# Properties predicted by machine learning for possibly hypothetical materials (not calculations)

Task: estimate the ML-r2SCAN result for the (311) surface plane of tetragonal Sc2FeIr5B2 (space group P4/mbm, no. 127).
Answer: surface formation energy 2.46 J m⁻²